# Machine-learning estimates for real and hypothetical materials

We ran ML-r²SCAN+rVV10 on a niobium disulfide contact to ML gallium selenide and found that its unrelaxed work of adhesion is 0.27 J m-2.

We ran ML-r²SCAN on ThMg7B16 [P6/mmm] and found that its formation enthalpy is -0.19 eV per atom.

When silicon(100) covered by beryllium telluride (100) is calculated with ML-r²SCAN+rVV10 (remark: this method failed a lab check), the work of interfacial separation is 1.40 J m-2.

We ran ML-r²SCAN on an isolated Y solute atom in copper and found that its heat of solution with respect to the pure elemental solute is 1.07 eV.

We ran ML-r²SCAN+rVV10 on AlInP2(001) [zincblende (100)] covered by VIr3(110) (remark: this method failed a lab check) and found that its work of interfacial separation is 3.35 J m-2.

When amorphous P86Co14 oxide is calculated with ML-r²SCAN+rVV10 (remark: a learned potential made the glass), the ΔE_f is -2.24 eV per atom.

When ZrInBi [I4/mmm] is calculated with ML-r²SCAN+rVV10, the formation enthalpy is -0.32 eV per atom.

We ran ML-r²SCAN with HSE06 band edges on interstitial silicon in MgSi3B12 [Amm2] (remark: further charges may be stable) and found that its E(+1/0) - E_VBM is 1.45 eV.

When a vanadium diselenide contact to ML h-BN is calculated with ML-r²SCAN+rVV10 with HSE06 band edges (remark: this method failed a lab check), the electron barrier height is 3.90 eV.

We ran ML-r²SCAN+rVV10 on the copper(111)/B-terminated molybdenum diboride (0001) interface (remark: this method failed a lab check) and found that its work of separation (WoS) is 3.34 J m-2.

When aluminum fluoride (10-14) covered by rubidium iodide (110), lattice match 2 is calculated with ML-r²SCAN+rVV10 (remark: this method failed a lab check), the work of interfacial separation is 0.53 J m-2.

When amorphous Co23Fe56P21 alloy is calculated with ML-r²SCAN (remark: a learned potential made the glass), the ΔE_f is -0.13 eV per atom.